junction between β-Al0.75In0.5Ga0.75O3 and β-In0.5Al1.5O3 grown on β-AlLuO3(010) by an ML model of a dielectric-dependent hybrid+SOC (remark: this method failed a lab check) => electron barrier from the first layer into the second 0.95 eV
junction between KTaO3 and Ba0.5Sr0.5Zr0.25Hf0.75O3 grown on PrScO3(001) by an ML model of a dielectric-dependent hybrid+SOC (remark: this method failed a lab check) => electron barrier from the first layer into the second 1.88 eV
AgNbO3/CaTiO3 on KTa0.25Nb0.75O3(001) by an ML model of a dielectric-dependent hybrid+SOC (remark: this method failed a lab check) => electron barrier from the first layer into the second 0.75 eV
junction between LaSc0.75Ga0.25O3 and PbTi0.75Zr0.25O3 grown on Ba0.5Pb0.5TiO3(001) by an ML model of a dielectric-dependent hybrid+SOC (remark: this method failed a lab check) => electron barrier from the first layer into the second -3.00 eV
β-In0.25Ga1.75O3/β-Al1.25In0.25Ga0.5O3 on β-Al0.5In0.25Ga1.25O3(010) by an ML model of a dielectric-dependent hybrid+SOC (remark: this method failed a lab check) => electron barrier from the first layer into the second 0.96 eV
junction between Sr0.5Ba0.5ZrO3 and SrZrO3 grown on BaSn0.5Ge0.5O3(001) by an ML model of a dielectric-dependent hybrid+SOC (remark: this method failed a lab check) => electron barrier from the first layer into the second 0.35 eV
junction between Bi0.5In0.5Sc0.75Lu0.25O3 and Pb0.5Sr0.5TiO3 grown on KNbO3(001) by an ML model of a dielectric-dependent hybrid+SOC (remark: this method failed a lab check) => electron barrier from the first layer into the second -1.48 eV
junction between Y0.5La0.5ScO3 and CaSnO3 grown on Ba0.5Sr0.5Zr0.5Ti0.5O3(001) by an ML model of a dielectric-dependent hybrid+SOC (remark: this method failed a lab check) => electron barrier from the first layer into the second -2.45 eV
La0.5Y0.5ScO3/Na0.5Ag0.5TaO3 on LSAT(001) by an ML model of a dielectric-dependent hybrid+SOC (remark: this method failed a lab check) => electron barrier from the first layer into the second -2.50 eV
junction between KNbO3 and BaSnO3 grown on BaTiO3(001) by an ML model of a dielectric-dependent hybrid+SOC (remark: this method failed a lab check) => electron barrier from the first layer into the second 0.12 eV
junction between β-Al1.25In0.5Ga0.25O3 and β-Al0.25In0.25Ga1.5O3 grown on β-Al0.25Ga1.75O3(−201) by an ML model of a dielectric-dependent hybrid+SOC (remark: this method failed a lab check) => electron barrier from the first layer into the second -0.49 eV
junction between Ag0.5Na0.5NbO3 and BiIn0.75Sc0.25O3 grown on SrTiO3(001) by an ML model of a dielectric-dependent hybrid+SOC (remark: this method failed a lab check) => electron barrier from the first layer into the second 1.33 eV
junction between β-Ga0.75Al1.25O3 and β-In0.25Al0.75GaO3 grown on β-AlIn0.5Ga0.5O3(001) by an ML model of a dielectric-dependent hybrid+SOC (remark: this method failed a lab check) => electron barrier from the first layer into the second -0.62 eV
junction between Ag0.5Na0.5TaO3 and SrTi0.75Zr0.25O3 grown on KTaO3(001) by an ML model of a dielectric-dependent hybrid+SOC (remark: this method failed a lab check) => electron barrier from the first layer into the second -0.19 eV
AgSbO3/Sr0.5Pb0.5TiO3 on SrSn0.25Ti0.75O3(001) by an ML model of a dielectric-dependent hybrid+SOC (remark: this method failed a lab check) => electron barrier from the first layer into the second 2.05 eV
junction between BaZrO3 and KNbO3 grown on BaSnO3(001) by an ML model of a dielectric-dependent hybrid+SOC (remark: this method failed a lab check) => electron barrier from the first layer into the second -2.04 eV
junction between Ba0.5Pb0.5Ti0.5Ge0.5O3 and SrHfO3 grown on BaHf0.25Ti0.75O3(001) by an ML model of a dielectric-dependent hybrid+SOC (remark: this method failed a lab check) => electron barrier from the first layer into the second 1.82 eV
junction between BiSc0.25Al0.75O3 and NaNbO3 grown on Ba0.5Sr0.5TiO3(001) by an ML model of a dielectric-dependent hybrid+SOC (remark: this method failed a lab check) => electron barrier from the first layer into the second -0.32 eV
junction between NaNbO3 and SrTi0.75Zr0.25O3 grown on SrTiO3(001) by an ML model of a dielectric-dependent hybrid+SOC (remark: this method failed a lab check) => electron barrier from the first layer into the second 0.36 eV
NaTaO3/SrZr0.25Ti0.75O3 on Ca0.5Pb0.5Zr0.5Ge0.5O3(001) by an ML model of a dielectric-dependent hybrid+SOC (remark: this method failed a lab check) => electron barrier from the first layer into the second -0.32 eV
junction between β-In0.25Al0.75GaO3 and β-AlGaO3 grown on β-Al0.5Ga1.5O3(010) by an ML model of a dielectric-dependent hybrid+SOC (remark: this method failed a lab check) => electron barrier from the first layer into the second 0.62 eV
junction between NaTaO3 and SrHfO3 grown on PbHfO3(001) by an ML model of a dielectric-dependent hybrid+SOC (remark: this method failed a lab check) => electron barrier from the first layer into the second 2.06 eV
junction between KSb0.5Nb0.5O3 and Bi0.5La0.5ScO3 grown on GdScO3(001) by an ML model of a dielectric-dependent hybrid+SOC (remark: this method failed a lab check) => electron barrier from the first layer into the second 0.48 eV
junction between NaNb0.25Ta0.75O3 and KTaO3 grown on KTa0.5Sb0.5O3(001) by an ML model of a dielectric-dependent hybrid+SOC (remark: this method failed a lab check) => electron barrier from the first layer into the second -0.10 eV